None of the values below was calculated or measured; each is a machine-learned estimate of what the named method would yield. Some random noise has been added.

The ML-predicted HSE06 data give the binding energy (neutral pair relative to its separate neutral parts, positive if bound) for the nearest-neighbour configuration of La on the Mo sublattice and an empty S lattice site in monolayer MoS2 as 2.69 eV.
ML-predicted HSE06 predicts the binding energy (drop in energy from two distant neutral defects to one neutral pair) for a complex of As substituting for O and one Mn atom in an interstitial position at nearest-neighbour separation in monoclinic ZrO2 to be 3.27 eV.
Next is an extra Nb atom on the monolayer and the C_Mo substitutional defect on neighbouring sites in monolayer MoSe2, where ML-predicted HSE06 puts the neutral-pair binding energy at 6.0 eV.
If ML-predicted HSE06 is used for a complex of interstitial Ru and C at a site normally held by S at nearest-neighbour separation in MoS2 (P63/mmc), the resulting pairing energy (isolated neutral defects minus neutral pair, positive if bound) is 2.1 eV.
Question: For the nearest-neighbour pair of a single Fe interstitial and the H interstitial in HfO2 (Pca21), what is the neutral complex binding energy in ML-predicted HSE06? Answer: 0.84 eV.
Question: For Cl occupying one S site in the first coordination shell of a single Te atom replacing S in zinc-blende ZnS, what is the pair stabilization energy (energy saved by combining two neutral defects into a neutral complex) in ML-predicted HSE06? Answer: about 0.33 eV.
Q: What is the ML-predicted HSE06 pairing energy (isolated neutral defects minus neutral pair, positive if bound) for a pair of adjacent defects in AlN (P63mc) comprising a single Cr interstitial and one C atom in place of a host N atom? A: 4.98 eV.
Property: neutral-pair binding energy; system: a single Sc interstitial immediately neighbouring the H interstitial in HfSiO4 (I41/amd); ML-predicted HSE06 value: 0.9 eV.
Checked the ML-predicted HSE06 pair binding energy for a pair of adjacent defects in MgO comprising S on the O sublattice and the S interstitial (remark: all defects neutral) and got about -0.2 eV.
